Values estimated by a neural network for materials that may not exist (not first-principles results)

amorphous indium phosphorus oxynitride (In$_{0.56}$P$_{0.44}$O$_{1.411}$N$_{0.353}$) was studied in ML-r2SCAN+rVV10 (remark: a learned potential made the glass), where its Young's modulus equals 88 GPa.
Within ML-HSE06+D3, H$_{23}$C$_{33}$SN$_7$O$_9$ (Cmc2$_1$) is found to have a predicted electronic band gap of 2.71 eV.
a-Al$_{0.37}$Si$_{0.32}$La$_{0.31}$O$_{1.66}$ was studied in an ML model of a learned potential, where its density ρ equals 3.94 g/cm3.
Li on Cd's site in Ca3CdZnAs2S2 (P2/m) (in the growth that favours it most) was studied in ML-r2SCAN+rVV10 with HSE06 band edges (remark: further charges may be stable), where its defect formation energy with E$_F$ halfway between the VBM and CBM equals -0.38 eV.